Neural-network predictions for possibly hypothetical materials.

Formula & Symmetry & System & Method & Remark & Result \\
\hline
rhombohedral Y$_{2}$Bi$_{12}$CaIrO$_{24}$ & R-3, #148 & - & ML-DFT (r2SCAN) & - & predicted bandgap 0.56 eV \\
amorphous Ba52Ti18Si18Hf12 oxide & - & - & ML-r2SCAN with HSE06's shift & a learned potential made the glass; this method failed a lab check & predicted optical band gap E$_{g}$ from the Tauc plot 4.86 eV \\
amorphous SiO2/HfO2 with an oxide layer of Mo & - & - & ML-DFT (r2SCAN) & a learned potential made the glass; this method failed a lab check; the HfO2 is largely crystalline & change in threshold voltage -0.245 V \\
In$_{0.3125}$Ga$_{0.6875}$As–In$_{0.9375}$Ga$_{0.0625}$As heterointerface, (001) orientation, at the in-plane lattice constant of InP & - & - & ML-HSE06 with spin–orbit coupling & this method failed a lab check & valence-band edge of the first layer above that of the second layer -0.06 eV \\
monoclinic Bi$_{4}$Se$_{5}$O & C2/m, #12 & - & ML-r2SCAN+rVV10 & - & m$_{e}$* 0.224 m₀ \\
Sc(0001)/ZrO$_{2}$(001) (baddeleyite type) stack & - & - & ML-r2SCAN+rVV10 with HSE06 band edges & - & electron barrier height 0.72 eV \\
Sc6PTe3S2 & C2/m & - & ML-r2SCAN+rVV10 & - & predicted bandgap 0.00 eV \\
orthorhombic Sc$_{12}$Be$_{3}$ZnRh$_{4}$ & Cmcm, #63 & - & ML-DFT (r2SCAN) & - & formation energy -0.48 eV per atom \\
Sr3Ca8In3PbO22 & P-6m2 & - & ML-DFT (r2SCAN) & - & elastic shear modulus 46.0 GPa \\
SrCu2Ag2Ge2 & P-6m2 & - & ML-DFT (r2SCAN) & - & predicted bandgap 0.00 eV \\
hexagonal Y$_{5}$CuBi$_{3}$ & P-62m, #189 & - & ML-PBEsol with spin–orbit coupling & - & resistivity ρ at 300 K 87 μΩ·cm \\
BaAu2As4 & Fddd & Ba vacancy, in the growth that favours it most & ML-r2SCAN with HSE06 band edges & further charges may be stable & formation energy for E$_{F}$ in the middle of the band gap 1.07 eV \\
monoclinic MnCr$_{2}$Ni$_{9}$Pd$_{24}$ & C2/m, #12 & - & ML-r2SCAN+rVV10 & - & predicted bandgap 0.00 eV \\
tetragonal ZnIn$_{2}$SnSb$_{4}$ & I-42m, #121 & - & ML-r2SCAN+rVV10 & without LO-TO splitting & highest-frequency Γ mode without LO–TO splitting 196 cm^-1 \\
monoclinic Sc$_{4}$Ti$_{3}$Fe$_{2}$Bi$_{4}$O$_{20}$ & P2$_{1}$/c, #14 & (11-1) surface plane, from the bulk band edges & ML-hybrid DFT (HSE06) & - & E$_{vac}$ − E$_{VBM}$ 4.95 eV \\
cubic Nb$_{4}$Re$_{2}$N & Fd-3m, #227 & - & ML-DFT (r2SCAN) & - & resistivity ρ at 300 K 114 μΩ·cm \\
tetragonal TiGa$_{2}$Au & P4mm, #99 & - & ML-DFT (r2SCAN) & - & formation energy -0.34 eV per atom \\
NiAl deposited on SiGe(110) & - & - & ML-r2SCAN with HSE06 band edges & this method failed a lab check & electron barrier height 0.63 eV \\
trigonal MgVAs$_{2}$Se$_{5}$ & P-3, #147 & temperature: 300 & ML-DFT (r2SCAN) & - & lattice contribution to the thermal conductivity at 300 K (directional average, single isotope per element, r2SCAN + BTE) 2.60 W m⁻¹ K⁻¹ \\
rhombohedral La$_{3}$Nd$_{12}$YN$_{18}$O$_{6}$ & R-3, #148 & - & ML-DFT (r2SCAN) & - & ε$_{s}$ 26.9 \\
hexagonal SrCuSb & P6$_{3}$/mmc, #194 & (0001) surface plane & ML-r2SCAN+rVV10 & - & WF 1.75 eV \\
rhombohedral Be$_{15}$Nb$_{10}$Si$_{3}$Sn$_{2}$ & R-3m, #166 & - & ML-DFT (r2SCAN) & - & formation energy -0.33 eV per atom \\
trigonal CaSb$_{2}$O$_{6}$ & P-31m, #162 & substitutional chlorine impurity at the oxygen site, in the growth that favours it most & ML-r2SCAN with HSE06 band edges & further charges may be stable & formation energy for E$_{F}$ in the middle of the band gap 1.14 eV \\
tetragonal Zn$_{3}$P$_{2}$(100)/hexagonal GaS(0001) interface & - & - & ML-r2SCAN+rVV10 & this method failed a lab check & interfacial work of separation 0.23 J m-2 \\
cubic Hf$_{3}$Ti$_{3}$C & Fd-3m, #227 & neutral missing titanium atom, Ti-rich & ML-DFT (r2SCAN) & - & E$_{form}$ 2.02 eV \\
TiPt$_{8}$ deposited on AlP(110) & - & - & ML-r2SCAN with HSE06 band edges & this method failed a lab check & electron barrier height 0.81 eV \\
amorphous Ta2Zr2O9 on monolayer WSe2 & - & - & ML-r2SCAN with hybrid band edges & a learned potential made the glass; this method failed a lab check & CBO (barrier for electrons) 0.59 eV \\
orthorhombic PtFe$_{14}$Zr & Cmmm, #65 & - & ML-DFT (r2SCAN) & - & elastic shear modulus 68 GPa \\
HfAlON glass (21.4 at.% Hf, 15.5 at.% Al, 56.7 at.% O and 6.3 at.% N) & - & - & ML-r2SCAN+rVV10 & a learned potential made the glass & modulus of elasticity 159 GPa \\
monoclinic Sn$_{2}$Ir$_{3}$O$_{8}$ & C2/m, #12 & - & ML-DFT (r2SCAN) & - & elastic shear modulus 40.6 GPa \\
hexagonal Cs$_{2}$O$_{2}$ & P6$_{3}$/mmc, #194 & - & ML-hybrid DFT (HSE06) & - & ε$_{inf}$ 2.92 \\
monoclinic Mg$_{3}$TiO$_{5}$ & C2/m, #12 & - & ML-DFT (r2SCAN) & - & m$_{h}$* 2.46 m₀ \\